ML estimates for known or invented materials (not simulated directly):

Crystal, Space group, Functional, ρ × λ (best axis) [×10⁻¹⁶ Ω m²]
Sc4SnC2Bi, P-6m2, ML-r2SCAN, 12.5
Pr2BiO2, I4/mmm, ML-r2SCAN, 18.1
Ba4RhCo, P2/m, ML-r2SCAN+rVV10, 39.6
Pd15GaBi4, P4/mmm, ML-r2SCAN, 14.6
Hf4Ta2Al3C3, C2/c, ML-r2SCAN, 21.3
Ti4Co3NiAs4, P1, ML-r2SCAN+rVV10, 44.5
Gd12Mg2ZnN6, Cmcm, ML-r2SCAN, 27.0
Sc3CuSi3, C2/m, ML-r2SCAN, 24.1
Zr9Sc2Ta5Rh3, P63mc, ML-r2SCAN, 19.6
TaCoPd, P6_3/mmc, ML-r2SCAN, 19.6
Be2MnGa2, Pnnm, ML-r2SCAN, 15.5
Cr5Ni3, Cmmm, ML-r2SCAN, 13.0
TaCuSi17As4, I4/m, ML-r2SCAN, 45.0
Y6Sn2AsTe3, C2/m, ML-r2SCAN+rVV10, 36.1
Mg4Ni3Zn, Pmm2, ML-r2SCAN, 9.9
Hf12Mn2FeSe3, Cmcm, ML-r2SCAN, 15.6
VGa5Fe6As3Ru3, P2/m, ML-r2SCAN, 23.1
Sc4AuF5, P4/mmm, ML-r2SCAN, 16.2
Ni9Au2Sb, P4/mmm, ML-r2SCAN, 11.1
Ta3MnIr12, P4/mmm, ML-r2SCAN, 10.2
Y3Mg3AuAl2, P-62m, ML-r2SCAN, 14.6
ScV16Ge48W7, P4_2/nmc, ML-r2SCAN, 29.3
HfTa3B6Ir3, P-42m, ML-r2SCAN, 14.6
Ti5Al2Sn, Fmmm, ML-r2SCAN, 19.0